ScCd$_2$In$_3$O$_7$ in P$\bar{4}$m2 / ML-G0W0 with spin-orbit coupling / predicted E$_g$: 1.37 eV
Na$_2$LiScF$_6$ in R3m / ML-HSE / predicted E$_g$: 9.38 eV
Na$_4$PdP$_2$S$_8$ in P$\bar{1}$ / ML-HSE / predicted E$_g$: 2.82 eV
Ca2CrTaO6 in I4/m / ML-HSE / predicted E$_g$: 4.02 eV
LiSrGaF$_6$ in I$\bar{4}$2m / ML-HSE / predicted E$_g$: 8.90 eV
SbH$_2$Mg$_3$O$_{10}$·2H$_2$O in P2/c / ML-HSE06+D3 / predicted E$_g$: 2.52 eV
Co$_3$IrTe$_8$ in C2/m / ML-HSE / predicted E$_g$: 0.00 eV
GeC$_2$O$_6$ in C2/c / ML-GW (G0W0@r²SCAN) / predicted E$_g$: 8.04 eV